A fitted model's guesses for materials that may not exist

Calculations on LiBe2BO4 (P21) with ML-r2SCAN yield a formation enthalpy of -2.73 eV atom⁻¹.
With ML-r2SCAN, we obtain for the neutral O vacancy (V_O) in TiTaO4 (Pmc21) (oxygen chemical potential at its upper limit) an E_form of 6.02 eV.
With ML-r2SCAN with HSE06's shift, we obtain for amorphous La95P5 oxide (remark: a learned potential made the glass; this method failed a lab check) an estimated Tauc optical gap of 4.86 eV.
With ML-r2SCAN+rVV10, we obtain for dilute substitutional B (B_C) in C (P63/mmc) a solution energy relative to the elemental solute of 1.04 eV.
Calculations on Al2SeO2 (I41md) with ML-r2SCAN and r2SCAN+rVV10 yield a static dielectric constant ε0 of 6.8.
With ML-HSE06, we obtain for Cu3Mo2O9 (11-2) (P21/m) (from the bulk band edges) an IP of 8.43 eV.
Calculations on Rb7Mn2I11 (P1) with ML-r2SCAN+U yield a hole effective mass of 9.3 mₑ.
With ML-r2SCAN+U, we obtain for Sr4Ca2Sn3Pd3O12 (P1) a bulk modulus of 108 GPa.
Calculations on the (100) surface of FeAl2O2S2 (C2) with ML-r2SCAN yield an IP of 4.78 eV.
With ML-r2SCANh, we obtain for Na2Ba4W4IrO16F6 (P-1) a static dielectric constant ε0 of 12.3.
With ML-HSE06, we obtain for Zn2Al3CrO8 (R-3m) an ε∞ of 3.45.
With ML-r2SCAN, we obtain for FrReF8 (P4/nmm) (remark: without LO-TO splitting) an ω_max(Γ) of 743 cm⁻¹.
Calculations on Co3Zn (114) (I4/mmm) with ML-r2SCAN yield a WF of 4.80 eV.
Calculations on the (100) surface of C21H13HgNO4 (P-1) (from the bulk band edges) with ML-HSE06 yield an IP of 6.36 eV.
With ML-r2SCAN+rVV10, we obtain for two-layer black titanium (remark: this method failed a lab check) a work of adhesion (Wad) of 0.370 J/m².
Calculations on LuBO3 (Cmcm) with ML-r2SCAN yield a direction-averaged coefficient of linear thermal expansion (CLTE) at 300 K of 6.1 ppm/°C.